Surrogate-model predictions

* tetragonal Nb₅Se₄(110) on top of monoclinic XeF₃(101̄): estimated r2SCAN+rVV10 (remark: this method failed a lab check: work of separation) interfacial work of separation 3 J/m2
* D8m W₅Si₃(101) on top of tetragonal Mo₅Ge₃(101): estimated r2SCAN+rVV10 interfacial work of separation 5.2 J/m2
* rutile-type IrO₂(100) on top of cubic Pd₁₆S₇(110): estimated r2SCAN+rVV10 interfacial work of separation 2.4 J/m2
* cubic CeO₂(111) on top of rhombohedral KErS₂(0001): estimated r2SCAN+rVV10 interfacial work of separation 0.4 J/m2
* Pt(001) coating on rutile-structured IrO₂(101): estimated r2SCAN+rVV10 (remark: this method has passed no lab check, and failed one on pairs that react) interfacial work of separation 2.6 J/m2
* orthorhombic FeAl₃Si₂(001) on top of cubic ScNiSb(100): estimated r2SCAN+rVV10 (remark: this method failed a lab check: work of separation) interfacial work of separation 2.6 J/m2
* 3C-Ag(110) on top of B1 LiF(100): estimated r2SCAN+rVV10 (remark: this method failed a lab check: work of separation) interfacial work of separation 0.4 J/m2
* Pm-3m LaMg(110) on R-3m Bi(01-12): estimated r2SCAN+rVV10 interfacial work of separation 1.8 J/m2
* cubic TiN(100) on top of orthorhombic RuB₂(110): estimated r2SCAN+rVV10 interfacial work of separation 2 J/m2
* Mo(110) coating on lithium niobate-structured LiTaO₃(112̄0): estimated r2SCAN+rVV10 (remark: this method failed a lab check: a work of adhesion's change between two substrates) interfacial work of separation 2.1 J/m2
* NiAl(110) coating on FeB-structured TiSi(110): estimated r2SCAN+rVV10 (remark: this method has passed no lab check, and failed one on pairs that react) interfacial work of separation 2.7 J/m2
* hexagonal NbSe₂(0001) on top of hexagonal MoC(101̄0): estimated r2SCAN+rVV10 interfacial work of separation 0.6 J/m2
* cubic AlP(111)B on top of hexagonal Sr₃GaN₃(0001): estimated r2SCAN+rVV10 interfacial work of separation 1.4 J/m2
* Pnma Ir2Si(100) on P-43m Cu3TaS4(100): estimated r2SCAN+rVV10 (remark: this method failed a lab check: work of separation) interfacial work of separation 2.1 J/m2
* Au(111) coating on spinel-structured ZnGa₂O₄(001): estimated r2SCAN+rVV10 (remark: this method failed a lab check: a work of adhesion's change between two substrates) interfacial work of separation 1 J/m2
* orthorhombic Pd₃S(001) on top of bct In(101): estimated r2SCAN+rVV10 interfacial work of separation 2.7 J/m2